A machine-learned model estimated all of the following values to approximate the stated functional; they are not calculations or measurements. Some random noise has been added.

The ML-r²SCAN functional places the best-site segregation energy (interface minus semiconductor interior) for Gd5Si3 (relaxed from COD 1533596) on Si(111) with a single zinc interstitial at the interface (remark: an idealized interface) at about -2.45 eV.
For La on Ge(111) with one chromium atom in an interstitial position at the interface (remark: an idealized interface), ML-r²SCAN gives the segregation energy (final minus initial energy as the dopant leaves the semiconductor interior for the best interface site) as -4.0 eV.
The ML-r²SCAN data give the bulk-to-interface segregation energy for the Nb3Ge/Si(001) interface with carbon at a site normally held by Si (remark: an idealized interface) as -0.60 eV.
ML-r²SCAN | an interface between Lu3Si5 and Ge(111) containing one carbon atom in place of a host Ge atom (remark: an idealized interface) | segregation energy (best interface site versus semiconductor bulk, negative values favour pile-up) | -2.0 eV
According to ML-r²SCAN, the segregation energy (minimum dopant energy over interface sites minus its energy within the semiconductor) for one phosphorus atom in place of a host Si atom at the interface between HfGe (FeB type) and SiGe(001) (remark: an idealized interface) equals -1.2 eV.
The short answer is that the ML-r²SCAN minimum segregation energy (interface minus semiconductor interior, at the most favourable site) for an extra lithium atom between lattice sites at the boundary between Si(111) and a film of Yb (remark: an idealized interface) is -0.7 eV.
Based on ML-r²SCAN, the dopant segregation energy for an interstitial cobalt atom in the interfacial region of amorphous HfSiO4/Si(001) (remark: an idealized interface; a learned potential made the glass) is estimated at -0.43 eV.
Q: What is the ML-r²SCAN interface segregation energy (referenced to the dopant inside the semiconductor, negative if the best interface site attracts it) for the Pb/SiGe(110) heterointerface hosting a single iron interstitial (remark: an idealized interface)? A: about -1.3 eV.
As for one aluminum atom in place of a host Si atom at the Cr (bcc)/Si(111) interface (remark: an idealized interface), the solute segregation energy (energy with the dopant at its preferred interface site less that with it in the semiconductor) with ML-r²SCAN comes out at -1.32 eV.
What does ML-r²SCAN give for the best-site segregation energy of the Mo/SiGe(001) interface with zinc on a host lattice site (remark: an idealized interface)? -1.0 eV.
The interfacial dopant segregation energy that ML-r²SCAN assigns to an interstitial ruthenium atom at the interface between Ti2N and Ge(111) (remark: an idealized interface) is about -2.2 eV.
Here the segregation energy per atom (most stable interface position minus a position inside the semiconductor) for substitutional germanium on the Si site at the interface between Al (fcc) and Si(110) (remark: an idealized interface) is given by ML-r²SCAN as -0.1 eV.
[ML-r²SCAN] The segregation energy for the Ta_i defect where Rh2Ge meets Si(001) (remark: an idealized interface) is about -2.41 eV.
Within the ML-r²SCAN approximation, the interfacial segregation energy for a single arsenic atom replacing Ge located at the Ge(001)/amorphous Lu0.8Nb0.2O1.7 boundary (remark: an idealized interface; a learned potential made the glass) takes the value -0.6 eV.
